ML estimates (not first-principles results).

crystal; symmetry; case; theory; remark; result
Y7Ta7Si28GeW2; P6/mmm; (20-21) slab; ML-DFT-r2SCAN; -; γ_surf 1.55 J/m²
Si-Y-O-N glass (cation ratio Si:Y = 65:35, N/(N+O) = 0.5); -; -; ML-r2SCAN+rVV10; a learned potential made the glass; formation energy per atom -2.31 eV per atom
Ba8Ga7Cu7TeS21; P-1; -; ML-r2SCAN+rVV10; -; bulk modulus 51.6 GPa
Be(0001)/SiC2N4(110) interface; -; -; ML-r2SCAN+rVV10 with HSE06 band edges; this method failed a lab check; Ec − EF at the interface 2.93 eV
K2Li2NpSe4; C2/m; K on Np's site; ML-DFT-HSE06; further charges may be stable; (0/-) level relative to the valence band maximum 0.54 eV
SnPt2Cu; P4/mmm; neutral Sn vacancy, Sn-rich; ML-DFT-r2SCAN; -; formation energy 0.66 eV
rubidium sodium cobalt oxide Rb2Na4Co2O5; P4_2/mnm; interchange of one Na atom and one Rb atom, charge: 0; ML-r2SCAN+U; -; total energy change on exchanging the positions of two nearby atoms 0.67 eV
HgCd3Ga4As4Se4; Pm; -; ML-r2SCAN+rVV10; -; formation energy per atom -0.47 eV per atom
scandium zirconium aluminum boride Sc2ZrAlB; P4/mmm; -; ML-DFT-r2SCAN; -; formation energy per atom -0.48 eV per atom
MgI2(0001)/Mg3Sb2(0001) stack; -; -; ML-r2SCAN+rVV10 with HSE06 band edges; -; valence band offset (MgI2 relative to Mg3Sb2) -3.67 eV
weberite-type Nd3NbO7; Cmcm; Nb self-interstitial (Nb_i), in the growth limit that most favours this defect; ML-r2SCAN with HSE06 band edges; further charges may be stable; midgap formation energy -1.02 eV
PbZrO3(100) covered by Ba2BiSbO6(11-20); -; -; ML-r2SCAN+rVV10; this method failed a lab check; W_sep 0.90 J/m²